Surrogate-model predictions for known or invented materials (not calculations).

When a neutral vacancy on the cobalt sublattice in BeCo2Fe (Fm-3m, No. 225) (in the cobalt-rich limit) is calculated with ML-r²SCAN, the E_form is 1.90 eV.

We ran ML-HSE on C7H8ClNO6 (P-1, No. 2) and found that its estimated band gap is 4.22 eV.

We ran ML-r²SCAN on amorphous Se82Y18 oxide (remark: a learned potential made the glass) and found that its estimated energy gap including band tails is 3.22 eV.

We ran ML-G0W0 with spin-orbit coupling on Cs2S6ThU (Fm-3m, No. 225) and found that its estimated band gap is 1.74 eV.